Estimates for ideal, clean interfaces

1. Ca(111) on Ca-terminated CaZrO3(010) (orthorhombic perovskite type): ML-r²SCAN+rVV10 (remark: this method failed a lab check: a work of adhesion's change between two substrates) ideal work of separation 0.97 J/m^2
2. CaO(100) covered by YbSi2(11-20): ML-r²SCAN+rVV10 (remark: this method failed a lab check: work of separation) ideal work of separation 0.83 J/m^2
3. SiC(100) (F-43m) covered by PtAl(100): ML-r²SCAN+rVV10 (remark: this method failed a lab check: work of separation) ideal work of separation 3.8 J/m^2
4. CrB4(101) covered by Pd3Sn(100): ML-r²SCAN+rVV10 ideal work of separation 3.8 J/m^2
5. RuSi(100) covered by CuAu(001): ML-r²SCAN+rVV10 (remark: this method failed a lab check: work of separation) ideal work of separation 3.54 J/m^2
6. Bi2O2Se(101) covered by Mo(110): ML-r²SCAN+rVV10 (remark: this method failed a lab check: work of separation) ideal work of separation 2.38 J/m^2
7. Im-3m W(110) on P42/mnm MgF2(100): ML-r²SCAN+rVV10 (remark: this method failed a lab check: work of separation) ideal work of separation 0.79 J/m^2
8. HfO2(001) (Pbca) covered by Pd(111): ML-r²SCAN+rVV10 (remark: this method failed a lab check: work of separation) ideal work of separation 1.43 J/m^2
9. HfGe2(010) covered by Hf3Si2(110): ML-r²SCAN+rVV10 ideal work of separation 4.03 J/m^2
10. MgB2(10-11) covered by MgPd(110): ML-r²SCAN+rVV10 ideal work of separation 2.45 J/m^2
11. KI(110) covered by Ta4AlC3(0001): ML-r²SCAN+rVV10 (remark: this method failed a lab check: work of separation) ideal work of separation 0.5 J/m^2
12. Pnma ZrPtGe(100) on R-3c LaAlO3(01-12): ML-r²SCAN+rVV10 (remark: this method failed a lab check: work of separation) ideal work of separation 2.08 J/m^2
13. Pc Ag2ZnSiS4(010) on Pmn21 Cu3PSe4(010): ML-r²SCAN+rVV10 ideal work of separation 0.75 J/m^2
14. Pm-3m RuAl(110) on P6/mmm YB2(10-11): ML-r²SCAN+rVV10 ideal work of separation 3.37 J/m^2
15. P63/mmc Mg(0001) on Pbcn W2C(010): ML-r²SCAN+rVV10 ideal work of separation 3.07 J/m^2
16. CaWO4(001) covered by MnIr(112): ML-r²SCAN+rVV10 (remark: this method failed a lab check: work of separation) ideal work of separation 1.05 J/m^2
17. Fddd Sc2Te3(001) on Pn-3m Cu2O(110): ML-r²SCAN+rVV10 ideal work of separation 1.44 J/m^2
18. Th3N4(0001) covered by ScGe(010): ML-r²SCAN+rVV10 (remark: this method failed a lab check: work of separation) ideal work of separation 1.53 J/m^2
19. Fm-3m Pd(100) on Pbca ZnSb(100): ML-r²SCAN+rVV10 (remark: this method failed a lab check: work of separation) ideal work of separation 2.92 J/m^2
20. CoAl(110) on HfC(110) (rock salt type): ML-r²SCAN+rVV10 (remark: this method has passed no lab check, and failed one on pairs that react) ideal work of separation 4.04 J/m^2
21. MgAl2O4(110) covered by Cr3C2(001): ML-r²SCAN+rVV10 (remark: this method failed a lab check: work of separation) ideal work of separation 1.68 J/m^2
22. cubic CdS(110) covered by K3Sb(0001): ML-r²SCAN+rVV10 ideal work of separation 0.43 J/m^2
23. P-421c Pd4Se(001) on Pm-3m TlCl(100): ML-r²SCAN+rVV10 (remark: this method failed a lab check: work of separation) ideal work of separation 1.24 J/m^2
24. zinc-blende BN(110) covered by Zr2N2S(0001): ML-r²SCAN+rVV10 ideal work of separation 1.19 J/m^2
25. Cd(0001) on In2O3(01−12) (corundum structure): ML-r²SCAN+rVV10 (remark: this method failed a lab check: a work of adhesion's change between two substrates) ideal work of separation 1.02 J/m^2
26. P63/mmc Hf3Al3C5(0001) on Fm-3m Ca(110): ML-r²SCAN+rVV10 ideal work of separation 1.71 J/m^2
27. Ag2BaGeS4(110) covered by Mg(10-10): ML-r²SCAN+rVV10 (remark: this method failed a lab check: work of separation) ideal work of separation 1.27 J/m^2
28. PbTe(110) covered by V(100): ML-r²SCAN+rVV10 (remark: this method failed a lab check: work of separation) ideal work of separation 1.92 J/m^2
29. ZrGe(110) covered by TmMg(100): ML-r²SCAN+rVV10 ideal work of separation 2.63 J/m^2
30. CsPbF3(110) covered by PtP2(110): ML-r²SCAN+rVV10 ideal work of separation 0.67 J/m^2
31. In(101) on WC-terminated W2C(110) (ζ-Fe2N type): ML-r²SCAN+rVV10 (remark: this method has passed no lab check, and failed one on pairs that react) ideal work of separation 2.44 J/m^2
32. In6S7(001) covered by ZrSi2(001): ML-r²SCAN+rVV10 (remark: this method failed a lab check: work of separation) ideal work of separation 1.24 J/m^2